Rough figures, taken from calculations and perturbed at random

| crystal | system | method | pairing energy (energy released on pairing) for $\mathrm{Ba_{Hf}}^{2-}$ + $\mathrm{Sc_{Hf}}^{1-}$ -> ($\mathrm{Ba_{Hf}}$–$\mathrm{Sc_{Hf}}$)$^{3-}$ [eV] |
|---|---|---|---|
| baddeleyite-type hafnium oxide | complex of a barium-for-hafnium substitution and a scandium-for-hafnium substitution | approximate HSE06 | -0.28 |